Within ML-r2SCAN meta-GGA, a (10-10)-oriented surface of Fe₄Co₃Ru [R-3m] is found to have a specific surface energy of 2.8 J m-2. Within ML-r2SCAN+U+rVV10, a (11-26)-oriented surface of In₃Rh₁₂Se₂₁Br₂Cl [R3m] is found to have a specific surface energy of 0.8 J m-2. A (111)-oriented surface of Y₂TiPd₃ [P4/mmm] was studied in ML-DFT (PBEsol), where its specific surface energy equals 1.4 J m-2. Within ML-r2SCAN meta-GGA, a (01-12)-oriented surface of Ba₃Si₂Po₆ [R-3c] is found to have a specific surface energy of 0.2 J m-2. Within ML-r2SCAN meta-GGA, a (0001)-oriented surface of Ca₃RhBi₃ [P-6m2] is found to have a specific surface energy of 0.5 J m-2. A (211)-oriented surface of Y₂₅Te₃Ir₁₂ [Im-3] was studied in ML-r2SCAN meta-GGA, where its specific surface energy equals 1.1 J m-2. A (10-11)-oriented surface of Bi₂Ge₄Se₇ [R-3m] was studied in ML-r2SCAN meta-GGA, where its specific surface energy equals 0.3 J m-2. A (116)-oriented surface of HfNi₄Al₈ [I4/mmm] was studied in ML-r2SCAN meta-GGA, where its specific surface energy equals 1.9 J m-2. Within ML-r2SCAN meta-GGA, a (221)-oriented surface of YHf₃O [Pm-3m] is found to have a specific surface energy of 1.5 J m-2. Within ML-r2SCAN meta-GGA, a (001)-oriented surface of Sc₃Co₈As₃IrPd [C2] is found to have a specific surface energy of 1.6 J m-2. Within ML-r2SCAN meta-GGA, the (110) surface of Li8CuAg2YSb4 [I-42m] is found to have a specific surface energy of 0.6 J m-2. The (211) surface of NiO [Fm-3m] was studied in ML-r2SCAN meta-GGA, where its specific surface energy equals 1.9 J m-2. A (210)-oriented surface of C₂₂H₁₇P [P2₁] was studied in ML-r2SCAN+rVV10, where its specific surface energy equals 0.1 J m-2. Within ML-r2SCAN meta-GGA, the (10-10) surface of Lu2Be3C3 [P63/mmc] is found to have a specific surface energy of 1.9 J m-2. Within ML-r2SCAN meta-GGA, a (110)-oriented surface of RbFe₃Ru₄O₁₂ [Im-3] is found to have a specific surface energy of 1.3 J m-2. Within ML-r2SCAN meta-GGA, the (0001) surface of Sr2InGe3 [P3m1] is found to have a specific surface energy of 0.7 J m-2. A (111)-oriented surface of Li₉Cu₃P₄₄ [Cm] was studied in ML-r2SCAN+rVV10, where its specific surface energy equals 0.6 J m-2. The (0001) surface of Na6PbS4 [P63mc] was studied in ML-r2SCAN meta-GGA, where its specific surface energy equals 0.3 J m-2. A (20-1)-oriented surface of Fr₄Te₃O₉ [C2] was studied in ML-r2SCAN meta-GGA, where its specific surface energy equals 0.2 J m-2. Within ML-r2SCAN+rVV10, a (001)-oriented surface of MoNiIr₂ [I4/mmm] is found to have a specific surface energy of 3.3 J m-2. Within ML-r2SCAN meta-GGA, a (100)-oriented surface of Al₂CoRh [P2₁/m] is found to have a specific surface energy of 2.0 J m-2. Within ML-r2SCAN+rVV10, a (203)-oriented surface of NiIn₂Se₄ [P1] is found to have a specific surface energy of 0.6 J m-2. Within ML-r2SCAN meta-GGA, a (10-14)-oriented surface of Y₆IO₁₂ [R-3] is found to have a specific surface energy of 1.0 J m-2. Within ML-r2SCAN+rVV10, a (100)-oriented surface of In₂Ga₃P₃S₃ [Pmm2] is found to have a specific surface energy of 0.8 J m-2.